Estimates for ideal, clean interfaces

Within ML-r²SCAN+rVV10, Fm-3m Co2FeAl(111) on P4/n SrBr2(100) (remark: this method failed a lab check: work of separation) is found to have a work of separation per unit area of 0.91 J/m^2.
Co2FeAl(110) on top of Pd3Te2(010) was studied in ML-r²SCAN+rVV10, where its work of separation per unit area equals 2.64 J/m^2.
Within ML-r²SCAN+rVV10, Pm-3m NiAl(111) on Cmmm CdUO4(010) (remark: this method failed a lab check: work of separation) is found to have a work of separation per unit area of 1.97 J/m^2.
TaN(10-10) [P-6m2] on top of NiS(11-20) was studied in ML-r²SCAN+rVV10, where its work of separation per unit area equals 0.87 J/m^2.
Ni3Se2(10-11) on top of Sb(01-15) was studied in ML-r²SCAN+rVV10, where its work of separation per unit area equals 0.69 J/m^2.
Within ML-r²SCAN+rVV10, I4/mcm Nb5Si3(110) on Cmcm Pd3S(110) is found to have a work of separation per unit area of 4.34 J/m^2.
LiF(100) on top of BaHBr(001) was studied in ML-r²SCAN+rVV10, where its work of separation per unit area equals 0.21 J/m^2.
Within ML-r²SCAN+rVV10, Cu(100) on top of NdCuS2(001) (remark: this method failed a lab check: work of separation) is found to have a work of separation per unit area of 1.3 J/m^2.
KAs(001) on top of InBr(010) was studied in ML-r²SCAN+rVV10, where its work of separation per unit area equals 0.39 J/m^2.
YCo5(0001) on top of ZnTiO3(0001) was studied in ML-r²SCAN+rVV10 (remark: this method failed a lab check: work of separation), where its work of separation per unit area equals 2.08 J/m^2.
Within ML-r²SCAN+rVV10, BaNb4O6(001) on top of GaAs(110) (remark: this method failed a lab check: work of separation) is found to have a work of separation per unit area of 0.67 J/m^2.
Pt2Ge3(100) on top of NdSe(100) was studied in ML-r²SCAN+rVV10, where its work of separation per unit area equals 1.84 J/m^2.